Rough figures, taken from calculations and perturbed at random.

With approximate r2SCAN, the lowest energy found relative to the nearest pair (charge 0, 3.61 Å apart) for the S_{C}-Mg_{Si} associate in 4H-silicon carbide is 0.88 eV.
Density functional theory with approximate r2SCAN puts the lowest energy found relative to the nearest pair (charge +2, 2.99 Å apart) for the Si_{B}-O_{N} associate in zinc-blende boron nitride at -0.27 eV.
With exchange and correlation described by approximate r2SCAN, the lowest energy found relative to the nearest pair (charge +3, 4.56 Å apart) for the Sn_{Zn}-Ga_{Zn} associate in wurtzite zinc oxide (No. 186) is about -0.28 eV.
The approximate r2SCAN lowest energy found relative to the nearest pair (charge +4, 5.08 Å apart) for the W_{In}-Ge_{In} associate in bixbyite indium oxide (No. 206) is about 0.36 eV.
If approximate r2SCAN is used for the N_{O}-Ca_{Hf} associate in monoclinic hafnium oxide (No. 14), the resulting lowest energy found relative to the nearest pair (charge -3, 4.92 Å apart) is about -0.4 eV.
